Surrogate-model predictions

tetragonal Zr2Si(211)/hexagonal Hf5Si3(10-11) stack by surrogate r2SCAN+rVV10 => work of separation W_sep 3.19 J/m²
rhombohedral KErTe2(0001)/tetragonal Ca4As2O(101) stack by surrogate r2SCAN+rVV10 => work of separation W_sep 0.85 J/m²
tetragonal Ta2Si(101)/CsCl-type NdCd(100) stack by surrogate r2SCAN+rVV10 => work of separation W_sep 2.91 J/m²
zinc-blende BeTe(100)/cubic Rb2S(110) stack by surrogate r2SCAN+rVV10 => work of separation W_sep 0.94 J/m²
tetragonal Zr2Si(001)/orthorhombic Ca2Si(100) stack by surrogate r2SCAN+rVV10 (remark: this method failed a lab check: work of separation) => work of separation W_sep 1.7 J/m²
cubic NiAl(111)/monoclinic Ni5Ge3(100) stack by surrogate r2SCAN+rVV10 => work of separation W_sep 3.66 J/m²
cubic MgAu(110)/hexagonal Hf5Si3(10-11) stack by surrogate r2SCAN+rVV10 => work of separation W_sep 2.34 J/m²
antiperovskite Ti3AlC(111)/trigonal HfTe2(0001) stack by surrogate r2SCAN+rVV10 => work of separation W_sep 1.4 J/m²
monoclinic NbSb2(001)/A15 Nb3Te(100) stack by surrogate r2SCAN+rVV10 => work of separation W_sep 3.37 J/m²
orthorhombic Cr3C2(001)/palmierite-type Ba3V2O8(01-15) stack by surrogate r2SCAN+rVV10 (remark: this method failed a lab check: work of separation) => work of separation W_sep 1.56 J/m²
L12 HfIr3(111)/cubic ZrMo2(111) stack by surrogate r2SCAN+rVV10 => work of separation W_sep 5.88 J/m²
Y(0001) on RhSi(001) (FeSi structure) by surrogate r2SCAN+rVV10 (remark: this method has passed no lab check, and failed one on pairs that react) => work of separation W_sep 3.4 J/m²